melt-quenched amorphous Nb₀.₃₄Ge₀.₃W₀.₂₁Zn₀.₁₅O₂.₂₃ / ML-r2SCAN with HSE06's shift (remark: a learned potential made the glass; this method failed a lab check) / predicted E_Tauc: 4.30 eV
melt-quenched amorphous Al₀.₃₉Pb₀.₂₇B₀.₂K₀.₁₄O₁.₂₃ / ML-r2SCAN with HSE06's shift (remark: a learned potential made the glass; this method failed a lab check) / predicted E_Tauc: 3.73 eV
melt-quenched amorphous silicon aluminum oxynitride (Si₀.₇₈Al₀.₂₂O₀.₇₅₆N₀.₇₅₆) / ML-r2SCAN with HSE06's shift (remark: a learned potential made the glass; this method failed a lab check) / predicted E_Tauc: 5.20 eV
melt-quenched amorphous aluminum lanthanum oxynitride (Al₀.₅₇La₀.₄₃O₀.₄₂₂N₀.₇₁₉) / ML-r2SCAN with HSE06's shift (remark: a learned potential made the glass; this method failed a lab check) / predicted E_Tauc: 3.34 eV
melt-quenched amorphous Sn₀.₆₁Sr₀.₃₉O₁.₆₁ / ML-r2SCAN with HSE06's shift (remark: a learned potential made the glass; this method failed a lab check) / predicted E_Tauc: 2.95 eV
amorphous Hf69Nb22Ge9 oxide / ML-r2SCAN with HSE06's shift (remark: a learned potential made the glass; this method failed a lab check) / predicted E_Tauc: 4.43 eV
amorphous Si49Ca25Al18B8 oxynitride with 28% N / ML-r2SCAN with HSE06's shift (remark: a learned potential made the glass; this method failed a lab check) / predicted E_Tauc: 5.41 eV
amorphous Zn60Ta40 oxide / ML-r2SCAN with HSE06's shift (remark: a learned potential made the glass; this method failed a lab check) / predicted E_Tauc: 4.42 eV